| compound | space group | case | theory | result |
|---|---|---|---|---|
| Zn$_{3}$WN$_{4}$ | C2/m, no. 12 | absolute temperature 300 K | ML-r2SCAN meta-GGA | isotopically pure lattice thermal conductivity 15.1 W m-1 K-1 |
| YGeBO$_{5}$ | P3$_{1}$, no. 144 | absolute temperature 300 K | ML-r2SCAN meta-GGA | isotopically pure lattice thermal conductivity 3.3 W m-1 K-1 |
| Ba$_{2}$MgS$_{3}$ | Pnma, no. 62 | absolute temperature 300 K | ML-r²SCAN+rVV10 | isotopically pure lattice thermal conductivity 2.56 W m-1 K-1 |
| CaCd$_{2}$S$_{3}$ | Cc, no. 9 | - | ML-r²SCAN+rVV10 | isotropic average of the lattice thermal conductivity tensor at 300 K without isotopic disorder (phonon Boltzmann equation, r2SCAN meta-GGA) 2.34 W m-1 K-1 |
| thallium(III) selenide | P2$_{1}$/m, no. 11 | absolute temperature 300 K | ML-r2SCAN meta-GGA | isotopically pure lattice thermal conductivity 0.34 W m-1 K-1 |
| SrZn$_{2}$AsP | P3m1, no. 156 | absolute temperature 300 K | ML-r2SCAN meta-GGA | isotopically pure lattice thermal conductivity 5.0 W m-1 K-1 |
| Cu$_{2}$CoMnO$_{4}$ | P2/m, no. 10 | absolute temperature 300 K | ML-r²SCAN+U | isotopically pure lattice thermal conductivity 39 W m-1 K-1 |
| HgBeS2 | Pna21 | at 300 K | ML-r2SCAN meta-GGA | isotopically pure lattice thermal conductivity 1.73 W m-1 K-1 |
| GeS2 | I41/acd | at 300 K | ML-r2SCAN meta-GGA | isotopically pure lattice thermal conductivity 1.79 W m-1 K-1 |
| monoclinic AgLaMgO6Te | P2_1 | at 300 K | ML-r2SCAN meta-GGA | isotopically pure lattice thermal conductivity 2.22 W m-1 K-1 |
| Hg$_{3}$LaGaO$_{6}$ | R$\bar{3}$c, no. 167 | absolute temperature 300 K | ML-r2SCAN meta-GGA | isotopically pure lattice thermal conductivity 3.5 W m-1 K-1 |
| LiAgGa$_{2}$S$_{4}$ | I$\bar{4}$2m, no. 121 | temperature: 300 | ML-r²SCAN+rVV10 | isotropic average of the lattice thermal conductivity tensor at 300 K without isotopic disorder (phonon Boltzmann equation, r2SCAN meta-GGA) 3.9 W m-1 K-1 |
| Si$_{8}$Sb$_{3}$AsP$_{12}$O$_{8}$ | Cm, no. 8 | absolute temperature 300 K | ML-r2SCAN meta-GGA | isotopically pure lattice thermal conductivity 7.7 W m-1 K-1 |
| TiTeSe$_{4}$ | P2/m, no. 10 | absolute temperature 300 K | ML-r²SCAN+rVV10 | isotopically pure lattice thermal conductivity 3.6 W m-1 K-1 |
| barium zirconium borate | R$\bar{3}$c, no. 167 | absolute temperature 300 K | ML-r²SCAN+rVV10 | isotopically pure lattice thermal conductivity 2.01 W m-1 K-1 |
| AgZnInTe$_{3}$ | I$\bar{4}$2d, no. 122 | temperature: 300 | ML-r2SCAN meta-GGA | isotropic average of the lattice thermal conductivity tensor at 300 K without isotopic disorder (phonon Boltzmann equation, r2SCAN meta-GGA) 2.42 W m-1 K-1 |
| Mn$_{2}$Ti$_{3}$GeO$_{12}$ | I4/mcm, no. 140 | absolute temperature 300 K | ML-r²SCAN+U | isotopically pure lattice thermal conductivity 6.7 W m-1 K-1 |
| Ag$_{2}$In$_{2}$SeTe$_{3}$ | Pbam, no. 55 | - | ML-r²SCAN+rVV10 | isotropic average of the lattice thermal conductivity tensor at 300 K without isotopic disorder (phonon Boltzmann equation, r2SCAN meta-GGA) 0.73 W m-1 K-1 |
| Zn$_{3}$Ga$_{2}$Se$_{6}$ | R3, no. 146 | absolute temperature 300 K | ML-r²SCAN+rVV10 | isotopically pure lattice thermal conductivity 6.4 W m-1 K-1 |
| La3BiHfO4Te | P4mm | temperature: 300 | ML-r2SCAN meta-GGA | isotropic average of the lattice thermal conductivity tensor at 300 K without isotopic disorder (phonon Boltzmann equation, r2SCAN meta-GGA) 5.5 W m-1 K-1 |
| Y$_{4}$Hf$_{4}$Se$_{3}$SO$_{10}$ | I4/mmm, no. 139 | absolute temperature 300 K | ML-r2SCAN meta-GGA | isotopically pure lattice thermal conductivity 5.2 W m-1 K-1 |
| CaScON | Pca2$_{1}$, no. 29 | - | ML-r2SCAN meta-GGA | isotropic average of the lattice thermal conductivity tensor at 300 K without isotopic disorder (phonon Boltzmann equation, r2SCAN meta-GGA) 12.2 W m-1 K-1 |
| AgZnAlS$_{3}$ | Cm, no. 8 | - | ML-r²SCAN+rVV10 | isotropic average of the lattice thermal conductivity tensor at 300 K without isotopic disorder (phonon Boltzmann equation, r2SCAN meta-GGA) 3.02 W m-1 K-1 |
| CuGeO3 | P-1 | at 300 K | ML-r²SCAN+U | isotopically pure lattice thermal conductivity 10.9 W m-1 K-1 |